Values estimated by a neural network for materials that may not exist:

[ML-r2SCAN] Sr5MgAg2 (space group I4/mcm): interband contribution to ε2 at 1 eV = 29
[ML-r2SCAN] Mo10Pd3Pt2Rh5 (space group I-42m): absorption cross section per unit volume of a small sphere in water from 400 to 700 nm = 7.9 μm²/μm³
[ML-r²SCAN+rVV10] ThSbTe (space group P4/nmm): single-crystal elastic constant C44 = 35 GPa
[ML-r2SCAN] As4Co6O19 (space group I23): energy of the lowest non-ferromagnetic order relative to the ferromagnetic state = -5 meV per magnetic atom